A fitted model's guesses for possibly hypothetical materials (not calculations)

ML-r2SCAN meta-GGA gives SmGaGePt$_8$ (Ama2) a sound velocity v$_T$ (shear mode) of 1.8 km s⁻¹.
ML-r2SCAN meta-GGA predicts that Ca$_6$In$_3$Ga$_{11}$Ag$_2$Au$_{13}$ (Pmm2) has a sound velocity v$_T$ (shear mode) of 1.7 km s⁻¹.